ML-r²SCAN with HSE06's shift predicts that a-ZrO2-La2O3-SiO2 (28.2 mol% La2O3 and 7.7 mol% SiO2, balance ZrO2) (remark: a learned potential made the glass; this method failed a lab check) has a predicted Tauc gap of 5.27 eV. ML-r²SCAN with HSE06's shift predicts that amorphous HfO2-doped Al2O3 (3.9 mol% HfO2) (remark: a learned potential made the glass; this method failed a lab check) has a predicted Tauc gap of 5.68 eV. ML-r²SCAN with HSE06's shift predicts that amorphous Ge25Ga7Se68 (remark: a learned potential made the glass; this method failed a lab check) has a predicted Tauc gap of 1.60 eV. ML-r²SCAN with HSE06's shift predicts that a-Ti0.66Zr0.34O0.8N0.8 (remark: a learned potential made the glass; this method failed a lab check) has a predicted Tauc gap of 2.92 eV. ML-r²SCAN with HSE06's shift gives amorphous Zr77Ta23 oxide (remark: a learned potential made the glass; this method failed a lab check) a predicted Tauc gap of 4.89 eV. ML-r²SCAN with HSE06's shift predicts that a-Ge63Nb17S15Te5 (remark: a learned potential made the glass; this method failed a lab check) has a predicted Tauc gap of 0.94 eV. ML-r²SCAN with HSE06's shift predicts that amorphous Si95Y5 oxide (remark: a learned potential made the glass; this method failed a lab check) has a predicted Tauc gap of 7.15 eV. ML-r²SCAN with HSE06's shift gives amorphous Ge24Se53Te23 (remark: a learned potential made the glass; this method failed a lab check) a predicted Tauc gap of 1.25 eV. ML-r²SCAN with HSE06's shift gives a-As40Sb21Se20S19 (remark: a learned potential made the glass; this method failed a lab check) a predicted Tauc gap of 1.12 eV. ML-r²SCAN with HSE06's shift gives a-La46Te24S18Sb12 (remark: a learned potential made the glass; this method failed a lab check) a predicted Tauc gap of 1.91 eV. ML-r²SCAN with HSE06's shift predicts that a-Si0.84Mg0.16O0.96N0.59 (remark: a learned potential made the glass; this method failed a lab check) has a predicted Tauc gap of 5.36 eV. ML-r²SCAN with HSE06's shift predicts that a-Hf0.59Al0.41O0.72N0.72 (remark: a learned potential made the glass; this method failed a lab check) has a predicted Tauc gap of 3.55 eV. ML-r²SCAN with HSE06's shift gives amorphous Mn80Al20 oxynitride with 7% N (remark: a learned potential made the glass; this method failed a lab check) a predicted Tauc gap of 3.64 eV. ML-r²SCAN with HSE06's shift predicts that a-SiO2-P2O5-K2O (16.2 mol% P2O5 and 8.8 mol% K2O, balance SiO2) (remark: a learned potential made the glass; this method failed a lab check) has a predicted Tauc gap of 7.25 eV. ML-r²SCAN with HSE06's shift gives a-P48Si44Sn8 (remark: a learned potential made the glass; this method failed a lab check) a predicted Tauc gap of 1.33 eV. ML-r²SCAN with HSE06's shift predicts that a-Al0.51Si0.38Ca0.11O1.19N0.3 (remark: a learned potential made the glass; this method failed a lab check) has a predicted Tauc gap of 5.46 eV. ML-r²SCAN with HSE06's shift predicts that amorphous Bi43Ba38Al19 oxynitride with 10% N (remark: a learned potential made the glass; this method failed a lab check) has a predicted Tauc gap of 3.07 eV. ML-r²SCAN with HSE06's shift gives a-Al0.62Ba0.38O0.99N0.22 (remark: a learned potential made the glass; this method failed a lab check) a predicted Tauc gap of 3.99 eV. ML-r²SCAN with HSE06's shift predicts that amorphous K2O-doped SiO2 (14.3 mol% K2O) (remark: a learned potential made the glass; this method failed a lab check) has a predicted Tauc gap of 6.38 eV. ML-r²SCAN with HSE06's shift gives a-Se64Sb21Ta11Ga4 (remark: a learned potential made the glass; this method failed a lab check) a predicted Tauc gap of 1.48 eV. ML-r²SCAN with HSE06's shift predicts that amorphous silicon boron aluminum oxynitride (B/(Si+B+Al) = 0.29, Al/(Si+B+Al) = 0.15, N/(N+O) = 0.42) (remark: a learned potential made the glass; this method failed a lab check) has a predicted Tauc gap of 5.28 eV. ML-r²SCAN with HSE06's shift predicts that amorphous B2O3/Al2O3-doped SiO2 (13 mol% B2O3 and 11.2 mol% Al2O3) (remark: a learned potential made the glass; this method failed a lab check) has a predicted Tauc gap of 7.31 eV. ML-r²SCAN with HSE06's shift gives amorphous B2O3/Al2O3-doped SiO2 (4.9 mol% B2O3 and 3.8 mol% Al2O3) (remark: a learned potential made the glass; this method failed a lab check) a predicted Tauc gap of 7.76 eV. ML-r²SCAN with HSE06's shift predicts that a-As48Se45S7 (remark: a learned potential made the glass; this method failed a lab check) has a predicted Tauc gap of 1.49 eV. ML-r²SCAN with HSE06's shift predicts that Al0.75P0.25 metallic glass (remark: a learned potential made the glass; this method failed a lab check) has a predicted Tauc gap of 2.14 eV. ML-r²SCAN with HSE06's shift gives a-Ti46S39As15 (remark: a learned potential made the glass; this method failed a lab check) a predicted Tauc gap of 2.42 eV. ML-r²SCAN with HSE06's shift predicts that amorphous As18Ga7Te75 (remark: a learned potential made the glass; this method failed a lab check) has a predicted Tauc gap of 0.65 eV. ML-r²SCAN with HSE06's shift predicts that amorphous Bi2O3-doped GeO2 (18.3 mol% Bi2O3) (remark: a learned potential made the glass; this method failed a lab check) has a predicted Tauc gap of 4.28 eV. ML-r²SCAN with HSE06's shift gives a-Si62Te30Ge8 (remark: a learned potential made the glass; this method failed a lab check) a predicted Tauc gap of 0.93 eV. ML-r²SCAN with HSE06's shift gives a-Ge37Te25Si20Se18 (remark: a learned potential made the glass; this method failed a lab check) a predicted Tauc gap of 0.74 eV. ML-r²SCAN with HSE06's shift predicts that amorphous Te61Ba26Ti13 oxide (remark: a learned potential made the glass; this method failed a lab check) has a predicted Tauc gap of 3.74 eV. ML-r²SCAN with HSE06's shift gives amorphous La2O3-doped Ta2O5 (7 mol% La2O3) (remark: a learned potential made the glass; this method failed a lab check) a predicted Tauc gap of 4.68 eV.